Surrogate-model predictions

Q: What does estimated r²SCAN+rVV10 give for a film of Nb5Se4 (110) (I4/m) on Pt5Se4 (001) (P2_1/c)?
A: The interfacial work of separation is 1.08 J m-2.

Q: What does estimated r²SCAN+rVV10 give for Pm-3n V3Sb(100) on P6/mmm YbSi2(11-20)?
A: The interfacial work of separation is 2.55 J m-2.

Task: estimate the estimated r²SCAN+rVV10 result for P63/mmc Ru(10-10) on R-3 ScCl3(0001) (remark: this method failed a lab check: work of separation).
Answer: interfacial work of separation 0.47 J m-2

Q: What does estimated r²SCAN+rVV10 give for a film of LaRh (010) (Cmcm) on CeO2 (110) (Fm-3m) (remark: this method failed a lab check: work of separation)?
A: The interfacial work of separation is 1.96 J m-2.